{"compound": "ZnBe3Te4 (zinc beryllium telluride)", "space_group": "No. 215", "system": "Cd on the Be site, in the growth that favours it most", "method": "ML-r2SCAN with HSE06 band edges", "remark": "further charges may be stable", "formation energy with the Fermi level at midgap [eV]": 0.23}
{"compound": "Ba6Lu4GeRu2O19", "space_group": "No. 15", "method": "ML-r²SCAN", "incompressibility [GPa]": 142}